Surrogate-model predictions

formula  space group  case  theory  result
α-Al2O3  R-3c  Hf–Lu complex (Hf_{Al}–Lu_{Al})  ML-estimated HSE06  binding energy (positive if they attract) (Hf_Al(+1) + Lu_Al(+1) → Hf_Al–Lu_Al(+2)) -0.13 eV
zinc blende InP  -  Cd–Y complex (Cd_{In}–Y_{In})  surrogate HSE06  binding energy (positive if they attract) (Cd_In(-1) + Y_In(0) → Cd_In–Y_In(-1)) 0.01 eV
monoclinic HfO2  P21/c  vacancy of Hf next to interstitial N  ML-estimated HSE06  binding energy (positive if they attract) (v_Hf(0) + N_i(+3) → v_Hf–N_i(+3)) 3.47 eV
bixbyite In2O3  Ia-3  Te on O's site next to interstitial F  estimated HSE06  binding energy (positive if they attract) (between neutral defects) 1 eV
CaF2  Fm-3m  Na–Li complex (Na_{Ca}–Li_{i})  ML-HSE06  binding energy (positive if they attract) (Fermi level at the conduction band's bottom) 0.01 eV
α-quartz SiO2  -  As–Li complex (As_{O}–Li_{i})  ML-predicted HSE06  binding energy (positive if they attract) (As_O(+1) + Li_i(+1) → As_O–Li_i(+2)) -0.78 eV
2H-WS2  -  Nb–Re complex (Nb_{W}–Re_{W})  surrogate HSE06  binding energy (positive if they attract) (Fermi level at the conduction band's bottom) -0.06 eV
β-Ga2O3  -  Zn–Fe complex (Zn_{Ga}–Fe_{i})  ML-HSE06  binding energy (positive if they attract) (Zn_Ga(-1) + Fe_i(+1) → Zn_Ga–Fe_i(0)) 0.66 eV
4H-SiC  -  vacancy–Cr complex (V_{C}–Cr_{i})  ML-HSE06  binding energy (positive if they attract) (Fermi level at the valence band's top) -0.39 eV
monoclinic ZrO2  -  Ga–La complex (Ga_{O}–La_{Zr})  estimated HSE06  binding energy (positive if they attract) (Ga_O(-2) + La_Zr(-1) → Ga_O–La_Zr(-3)) -0.13 eV
rutile TiO2  P4_2/mnm  Mg–Cr complex (Mg_{Ti}–Cr_{i})  ML-estimated HSE06  binding energy (positive if they attract) (Mg_Ti(-2) + Cr_i(0) → Mg_Ti–Cr_i(-2)) 0.23 eV
cubic Y2O3  Ia-3  Sb–Mn complex (Sb_{Y}–Mn_{i})  surrogate HSE06  binding energy (positive if they attract) (Sb_Y(+2) + Mn_i(+4) → Sb_Y–Mn_i(+6)) -1.85 eV